Output of a DFT surrogate for known or invented materials (not first-principles results):

With ML-r2SCAN, we obtain for V2Bi4O11 in Cm, #8 a Pugh ratio (K/G) of 1.6.

Calculations on Re4Zr24SbTe7 in Pmm2, #25 with ML-r2SCAN yield a Pugh ratio (K/G) of 2.1.

Calculations on V2Zn4La3 in C2/m, #12 with ML-r2SCAN yield a Pugh ratio (K/G) of 2.2.

With ML-r2SCAN, we obtain for NbY3B7 in Cmcm, #63 a Pugh ratio (K/G) of 1.16.

With ML-r2SCAN+U, we obtain for Mg2SiSbO6 in P2_1/m, #11 a Pugh ratio (K/G) of 2.0.

With ML-r2SCAN, we obtain for LaAs2 (lanthanum diarsenide) in Pnma, #62 a Pugh ratio (K/G) of 1.6.

Calculations on Au4Hg3Cr16BeSe32 in C2/m, #12 with ML-r2SCAN yield a Pugh ratio (K/G) of 2.6.

With ML-r2SCAN, we obtain for CoFeNd in Cmcm, #63 a Pugh ratio (K/G) of 2.5.

With ML-r2SCAN, we obtain for Ga3AuPdNiZr3 in P312, #149 a Pugh ratio (K/G) of 2.2.

Calculations on GaAg4Pt4 in R-3m, #166 with ML-r2SCAN yield a Pugh ratio (K/G) of 3.5.

Calculations on V4Y4Nd3O2 in I4/mmm, #139 with ML-r2SCAN yield a Pugh ratio (K/G) of 1.7.

With ML-r2SCAN+U, we obtain for Nb2CoSr3O9 in P-3m1, #164 a Pugh ratio (K/G) of 2.0.

Calculations on Sr18Na15K6H in Pm-3, #200 with ML-r2SCAN yield a Pugh ratio (K/G) of 1.9.

Calculations on La3Cu5Si2Pd2Au4 in Fm-3m, #225 with ML-r2SCAN yield a Pugh ratio (K/G) of 4.2.

Calculations on V2ReTa2 in C2/m, #12 with ML-r2SCAN yield a Pugh ratio (K/G) of 2.7.

With ML-r2SCAN+rVV10, we obtain for Nb3PoI7 in P-3m1, #164 a Pugh ratio (K/G) of 1.6.

Calculations on Sc14BPd in P-3m1 with ML-r2SCAN yield a Pugh ratio (K/G) of 1.9.

With ML-r2SCAN, we obtain for Ti5Sr3 in P6_3/mmc, #194 a Pugh ratio (K/G) of 1.9.

Calculations on SrH2 (strontium dihydride) in Pbcn, #60 with ML-r2SCAN yield a Pugh ratio (K/G) of 1.5.

Calculations on C6H14ClNO6 in P21 with ML-r2SCAN+rVV10 yield a Pugh ratio (K/G) of 2.4.

With ML-r2SCAN, we obtain for NiWB in Cmcm, #63 a Pugh ratio (K/G) of 1.9.

Calculations on Pt4Ag3NiLa4Ca4 in C2/m, #12 with ML-r2SCAN yield a Pugh ratio (K/G) of 2.6.

Calculations on Zr4Pd3NiDy2 in I4/mmm, #139 with ML-r2SCAN yield a Pugh ratio (K/G) of 3.5.

With ML-r2SCAN+rVV10, we obtain for Bi3La5 in P6_3/mcm, #193 a Pugh ratio (K/G) of 1.8.